Neural-network predictions for real and hypothetical materials (not first-principles results):

Calculations on amorphous Ta73Zr27 with ML-DFT (r2SCAN) (remark: a learned potential made the glass) yield a mean coordination of 12.6.
With ML-DFT (r2SCAN), we obtain for Mg-Zr-Cu amorphous alloy (34 at.% Zr and 27 at.% Cu, balance Mg) (remark: a learned potential made the glass) a mean coordination of 12.2.
With ML-r²SCAN+rVV10, we obtain for a-H-Pb-N-P (27 at.% Pb, 24 at.% N and 18 at.% P, balance H, 2.413 g/cm3) (remark: a learned potential made the glass; the potential biases the coordination) a mean coordination of 3.8.
Calculations on Ta-B-Al amorphous alloy (22 at.% B and 6 at.% Al, balance Ta) with ML-DFT (r2SCAN) (remark: a learned potential made the glass) yield a mean coordination of 12.0.
Calculations on amorphous As5Se76Al19 with ML-r²SCAN+rVV10 (remark: a learned potential made the glass) yield a mean coordination of 2.7.
With ML-r²SCAN+rVV10, we obtain for amorphous In9Se59S32 (remark: a learned potential made the glass) a mean coordination of 2.3.
Calculations on a-Si0.82C0.18:H (11 at.% H, 3.050 g/cm3) with ML-r²SCAN+rVV10 (remark: a learned potential made the glass; the potential biases the coordination) yield a mean coordination of 4.2.
Calculations on a-Si0.709C0.291:H (14 at.% H, 2.222 g/cm3) with ML-r²SCAN+rVV10 (remark: a learned potential made the glass; the potential biases the coordination) yield a mean coordination of 3.9.